Estimates, from a fitted model

Columns: ML-estimated direct gap [electron-volts]; ML-estimated maximum zone-centre phonon frequency [cm^-1]; ML-estimated band gap [eV]; ML-estimated Debye temperature [K]; ML-estimated dielectric constant
In$_{3}$MgFeSe$_{7}$: 1.24 280 1.31 200 13
BaDyCuSe$_{3}$: 2.14 190 1.96 221 14
Ge$_{0.5}$Si$_{0.5}$S$_{2}$: 3.76 540 3.55 286 7.7
Fe$_{2}$O$_{7}$Os$_{2}$: 0.44 710 0.74 477 19
Rb$_{2}$ZrBr$_{6}$: 3.56 230 3.41 136 9
Ge$_{0.1}$Sn$_{0.9}$Se (Pnma): 0.98 200 0.87 189 33
SrYAgSe3: 2.45 190 2.23 227 14
Ge$_{0.21}$Sn$_{0.79}$S (Pnma): 1.34 310 1.26 227 28
Yb$_{5}$S$_{7}$: 1.67 290 2.12 262 14
Li$_{5}$CoC$_{3}$ClS$_{5}$: 2.49 1200 2.63 314 7.4
YCuSe$_{2}$ (P3m1): 1.97 220 1.84 239 14
K$_{2}$ZnSiSe$_{4}$: 3.48 440 3.05 200 8
NdCuWCN$_{5}$: 2.45 1900 1.99 329 15
Ba3Ti3CO11: 3.85 1300 3.38 396 40
LaMoN3: 1.91 850 1.08 432 40
Ag$_{4}$TiSe$_{4}$: 1.54 300 1.28 166 11